Surrogate-model predictions

[ML-HSE06] wurtzite BeO (P63mc), Zr_Be-H_i pair: binding energy of the +3 complex = -1.32 eV
[ML-estimated HSE06] cubic diamond (C), Ga on C's site next to interstitial Mn: Fermi-level-dependent binding energy at the conduction band's bottom = 0.68 eV
[ML-predicted HSE06] cubic Sc2O3, single Mg atom replacing Sc and an interstitial Na atom side by side: Fermi-level-dependent binding energy at the conduction band's bottom = 0.26 eV
[ML-estimated HSE06] wurtzite ZnO (P63mc), substitutional N on the O site paired with interstitial K at nearest-neighbour distance (remark: shallow levels aren't counted): transition level above valence band (+1/0) = 0.85 eV
[ML-estimated HSE06] HfSiO4 (I41/amd), As_i in the +1 charge state, zircon-type: kinetic barrier to long-range diffusion = 0.53 eV
[ML-predicted HSE06] MgO (Fm-3m), Sn at a Mg site beside In on the Mg site (remark: shallow levels aren't counted): thermodynamic +1/0 level above the valence band = 5.87 eV
[estimated HSE06] bixbyite In2O3, fluorine in place of one oxygen atom next to sulfur substituting for oxygen: neutral-state association energy = 0.17 eV
[surrogate HSE06] HfZrO4 (Pc), nearest-neighbour pair of C occupying one Zr site and the As_Hf substitutional defect, an ordered alloy: association energy for As_Hf(+1) + C_Zr(+3) → As_Hf–C_Zr(+4) = 0.63 eV
[ML-estimated HSE06] 4H-SiC, interstitial Be next to interstitial F: binding energy (positive if they attract) (Be_i(0) + F_i(-1) → Be_i–F_i(-1)) = 0.61 eV
[ML-HSE06] rutile SnO2 (P42/mnm), Ti substituting for Sn paired with Ag occupying one Sn site at nearest-neighbour distance: energy gain upon Ag_Sn(-1) + Ti_Sn(0) → Ag_Sn–Ti_Sn(-1) = 0.66 eV
[ML-estimated r2SCAN] HfO2 (P21/c), As_Hf bound to a nearest-neighbour Hf vacancy with charge -3, monoclinic: migration barrier = 3.64 eV
[estimated HSE06] cubic BN, nearest-neighbor pair of Sb replacing a B atom and Ge replacing a B atom: fixed-charge binding energy for Ge_B(+1) + Sb_B(+2) → Ge_B–Sb_B(+3) = -1.68 eV